According to ML-r2SCAN meta-GGA, Sn12CrZr23 (space group No. 1) has a spontaneous magnetization of 0.01 T.
According to ML-r2SCAN+rVV10 with HSE06 band edges, Pbcn W2C(101) on P-3m1 BaMg2Sb2(0001) (remark: this method failed a lab check) has a Schottky barrier to the valence band of 0.9 eV.
According to ML-r2SCAN with HSE06 band edges, the Nb3Te–ZnO(0001) interface (remark: this method failed a lab check) has a Schottky barrier to the valence band of 3.1 eV.
At the ML-r2SCAN+rVV10 level, glassy Fe7Sb13Te80 (remark: a learned potential made the glass) shows a mean bond length ⟨d⟩ of 2.83 Å.
According to ML-r2SCAN+U, GeVO4 (space group No. 31) (at a temperature of 300 K) has a median free path ℓ of the phonons that carry heat of 50 nm.
At the ML-r2SCAN+rVV10 level, CePuTe2 (space group No. 20) shows an opaque-surface solar absorptance α_sol of 66 %.
According to ML-r2SCAN+rVV10, an orthorhombic RuB2(100)/orthorhombic Pt3Ge2(001) stack has a contact potential difference of 0.2 eV.
At the ML-HSE06 hybrid DFT level, NaSbP2S6 (space group No. 14) shows a predicted direct band gap of 2.9 eV.